Learned estimates of DFT results for possibly hypothetical materials (not simulated directly)

ML-r2SCAN+rVV10 gives Rb2UO2Cl4 (space group C2/m) an average electron effective mass of 30 m0.
ML-r2SCAN+D4 predicts that BiAsO₂S (space group P2₁/c) (remark: without LO-TO splitting) has a highest phonon wavenumber at q = 0 (without LO–TO splitting) of 668 cm^-1.